Estimates, from a fitted model

For each compound: ML-estimated refraction index; ML-estimated energy gap [electron volts]
ordered SrSi₀.₅Sn₀.₅O₃ is 1.87, 4.68
Re₀.₀₇W₀.₉₃S₃ is 3.02, 1.35
SrMn4Ga2N6O24 is 1.70, 3.18
calcium sulfite (P2₁/m, No. 11) is 1.69, 5.92
Cs2LiCrF6 is 1.50, 4.53
CaW₀.₄₇Mo₀.₅₃O₄ is 1.97, 4.38
TeS3 (Ama2) is 2.81, 1.97
phosphorus pentachloride (P6₃/mmc, No. 194) is 1.80, 3.60
Ca₂Sn₅F₁₈ is 1.56, 4.83
Eu₂Au₅F₂₁ (P4₁2₁2, No. 92) is 1.61, 3.07
SrCdP4C2O16 is 1.59, 5.88
PrGdO₃ is 2.10, 5.19
NiH₁₂Br₂O₆ is 1.61, 4.29
Cs₀.₉Rb₀.₁ClO₃ is 1.54, 7.60
Na₀.₈₇Li₀.₁₃GaH₈N₄ is 1.61, 4.21
GeOS is 1.98, 3.98